Ta₃AlN₂ (P6₃/mmc, No. 194), aluminum vacancy migration, path: the easiest
functional: ML-r2SCAN on a learned potential's paths
activation barrier for hopping: 0.79 eV